| Compound | Symmetry | Case | Theory | Remark | Result |
|---|---|---|---|---|---|
| TaMoN/4H-SiC(000-1) metal-semiconductor junction | - | - | ML-r2SCAN with HSE06 band edges | this method failed a lab check | electron Schottky barrier 1.27 eV |
| ordered MgTe0.5Se0.5 | I-42d | fluorine atom occupying a selenium lattice site (F_Se) | ML-r2SCAN+rVV10 with HSE06 band edges | further charges may be stable | trap level Et − Ev (0/-1) 2.55 eV |